# Estimates from a network trained on simulations for known or invented materials (not simulated directly)

Mn<sub>13</sub>In<sub>4</sub>Sb<sub>2</sub>Zr<sub>2</sub>O<sub>28</sub> (C2/m, monoclinic) by ML-r2SCAN+U and HSE06 -> electronic permittivity 4.0
AlSbTe<sub>3</sub> (P-3m1, trigonal) by ML-r2SCAN and PBEsol+U -> electronic permittivity 18
Ca<sub>2</sub>SnO<sub>4</sub> (P4<sub>1</sub>22, tetragonal) by ML-r2SCAN -> electronic permittivity by r2SCAN 3.4
SrCaCdMoO6 (P21/c) by ML-HSE06 -> electronic permittivity 4.4